These calculated values have been blurred a little, so none is exact

monoclinic HfO2, nitrogen substituting for oxygen next to a Li_i interstitial
functional: approximate HSE06
fixed-charge binding energy for N_O(+2) + Li_i(+1) → N_O–Li_i(+3): -0.46 eV